Estimates for ideal, clean interfaces

{"compound": "P4/nmm CaHI(001) on P63/mmc CuScO2(11-20)", "method": "ML-predicted r²SCAN+rVV10", "ideal work of separation [J/m²]": 0.34}
{"compound": "monoclinic CuAl(10-1) grown on face-centered cubic Ni(111)", "method": "ML-predicted r²SCAN+rVV10", "ideal work of separation [J/m²]": 3.68}
{"compound": "monoclinic Co2Al9(101) grown on hexagonal Hf(10-11)", "method": "ML-predicted r²SCAN+rVV10", "ideal work of separation [J/m²]": 3.77}
{"compound": "L12 PaIr3(100) grown on cubic InP(110)", "method": "ML-predicted r²SCAN+rVV10", "remark": "this method failed a lab check: work of separation", "ideal work of separation [J/m²]": 3.38}
{"compound": "rutile-type RuO2(110) grown on trigonal CaMg2N2(0001)", "method": "ML-predicted r²SCAN+rVV10", "remark": "this method failed a lab check: work of separation", "ideal work of separation [J/m²]": 1.51}
{"compound": "P63mc PbI2(0001) [4H polytype] on F-43m GaP(100)", "method": "ML-predicted r²SCAN+rVV10", "ideal work of separation [J/m²]": 0.27}
{"compound": "orthorhombic Ni2Si(101) grown on cubic LuPd(110)", "method": "ML-predicted r²SCAN+rVV10", "ideal work of separation [J/m²]": 3.35}
{"compound": "TiSi2(010) (Fddd) grown on orthorhombic BaPdS2(110)", "method": "ML-predicted r²SCAN+rVV10", "remark": "this method failed a lab check: work of separation", "ideal work of separation [J/m²]": 1.13}
{"compound": "cubic ScPt(111) grown on bct In(001)", "method": "ML-predicted r²SCAN+rVV10", "ideal work of separation [J/m²]": 2.39}
{"compound": "cubic HgF2(100) grown on rhombohedral NaHoS2(10-14)", "method": "ML-predicted r²SCAN+rVV10", "ideal work of separation [J/m²]": 1.49}
{"compound": "R-3 CaPtF6(01-12) on I41/amd TiO2(101)", "method": "ML-predicted r²SCAN+rVV10", "ideal work of separation [J/m²]": 0.62}
{"compound": "Fm-3m Cs2TeCl6(110) on Pnma ScAlO3(001)", "method": "ML-predicted r²SCAN+rVV10", "ideal work of separation [J/m²]": 0.36}
{"compound": "cubic BaNbO3(111) grown on rhombohedral CaPdF6(11-20)", "method": "ML-predicted r²SCAN+rVV10", "remark": "this method failed a lab check: work of separation", "ideal work of separation [J/m²]": 5.08}
{"compound": "tetragonal ScVO4(101) grown on cubic Ge(100)", "method": "ML-predicted r²SCAN+rVV10", "ideal work of separation [J/m²]": 0.62}
{"compound": "L12 NbRh3(111) grown on monoclinic NbSb2(10-1)", "method": "ML-predicted r²SCAN+rVV10", "ideal work of separation [J/m²]": 2.66}
{"compound": "tetragonal LaCuOSe(101) grown on orthorhombic Ag2SO4(001)", "method": "ML-predicted r²SCAN+rVV10", "ideal work of separation [J/m²]": 1.15}
{"compound": "rhombohedral IrF3(0001) grown on SiO2(101) (P4_12_12)", "method": "ML-predicted r²SCAN+rVV10", "ideal work of separation [J/m²]": 2.08}
{"compound": "hexagonal InN(10-10) grown on orthorhombic Sr3P4(100)", "method": "ML-predicted r²SCAN+rVV10", "ideal work of separation [J/m²]": 1.37}
{"compound": "tetragonal Nb3B2(110) grown on hexagonal MoP(10-10)", "method": "ML-predicted r²SCAN+rVV10", "ideal work of separation [J/m²]": 4.56}
{"compound": "tetragonal TiAl(101) grown on orthorhombic perovskite GdGaO3(001)", "method": "ML-predicted r²SCAN+rVV10", "remark": "this method failed a lab check: work of separation", "ideal work of separation [J/m²]": 2.29}
{"compound": "oP10-CrB4(101) grown on face-centered cubic Au(111)", "method": "ML-predicted r²SCAN+rVV10", "ideal work of separation [J/m²]": 2.46}
{"compound": "cubic VN(100) grown on face-centered cubic Au(111)", "method": "ML-predicted r²SCAN+rVV10", "ideal work of separation [J/m²]": 1.31}
{"compound": "cubic GaN(110) grown on orthorhombic CaBr2(110)", "method": "ML-predicted r²SCAN+rVV10", "ideal work of separation [J/m²]": 0.42}
{"compound": "P-3m1 Ta2C(01-11) on I4/mcm Pt3Ge(112)", "method": "ML-predicted r²SCAN+rVV10", "ideal work of separation [J/m²]": 4.21}